Estimates for ideal, clean interfaces

According to ML-estimated r2SCAN+rVV10, a film of MgPd(110) on Ge(110) (remark: this method failed a lab check: work of separation) has a W$_{sep}$ of 2.17 J m-2.
According to ML-estimated r2SCAN+rVV10, P4/mcc TaTe4(100) on Pm-3m FeRh(100) has a W$_{sep}$ of 2.11 J m-2.
At the ML-estimated r2SCAN+rVV10 level, a film of Nb$_{3}$Sn(111) on hexagonal La(0001) shows a W$_{sep}$ of 2.7 J m-2.
At the ML-estimated r2SCAN+rVV10 level, a film of Ag(110) on NiS(11$\bar{2}$0) shows a W$_{sep}$ of 1.42 J m-2.